Neural-network predictions for materials that may not exist:

ML-r2SCAN gives a neutral Al vacancy in DyAlB4 (Pbam) (Al-rich) an E_form of 1.20 eV.
ML-r2SCAN predicts that a neutral V vacancy in Nb5V3S20 (P4/mmm) (V-rich) has an E_form of 4.40 eV.
ML-r2SCAN gives a neutral selenium vacancy in IrNb4Se10 (P-1, #2) (Se-rich limit) an E_form of 2.00 eV.
ML-r2SCAN gives a neutral arsenic vacancy in rocksalt AsPr (As-rich limit) an E_form of 3.22 eV.
ML-r2SCAN+U predicts that a neutral oxygen vacancy in Ba9O24SW3Zn3 (I4/m, #87) (O-rich limit) has an E_form of 3.14 eV.
ML-r2SCAN predicts that a neutral oxygen vacancy in O10Po3Sr4 (I4/mmm, #139) (O-rich limit) has an E_form of 2.29 eV.
ML-r2SCAN+U predicts that a neutral oxygen vacancy in AsInO4 (Cmcm, #63) (O-rich limit) has an E_form of 2.47 eV.
ML-r2SCAN gives a neutral Zn vacancy in Ta3Zn2 (P4/mbm) (Zn-rich) an E_form of 2.41 eV.
ML-r2SCAN predicts that a neutral ruthenium vacancy in Cr3RuZr2 (Cmcm, #63) (Ru-rich limit) has an E_form of 2.92 eV.
ML-r2SCAN+rVV10 predicts that a neutral tin vacancy in Cs13Ge2Pb7Rb3Sn7 (P-1, #2) (Sn-rich limit) has an E_form of 1.43 eV.
ML-r2SCAN+rVV10 predicts that a neutral silver vacancy in Ag2Ba2S3Te3Y2 (Cmcm, #63) (Ag-rich limit) has an E_form of 0.59 eV.
ML-r2SCAN predicts that a neutral iron vacancy in BFe6Ga2 (P-62m, #189) (Fe-rich limit) has an E_form of 1.34 eV.
ML-r2SCAN gives a neutral strontium vacancy in ISr8Y5 (I-4, #82) (Sr-rich limit) an E_form of 0.93 eV.
ML-r2SCAN predicts that a neutral potassium vacancy in Ca3F9KZn (P-6c2, #188) (K-rich limit) has an E_form of 6.80 eV.
ML-r2SCAN+rVV10 gives a neutral oxygen vacancy in BaO3Zr (I4/mcm, #140) (O-rich limit) an E_form of 6.96 eV.
ML-r2SCAN gives a neutral cobalt vacancy in Co8PdS8 (Fm-3m, #225) (Co-rich limit) an E_form of 0.77 eV.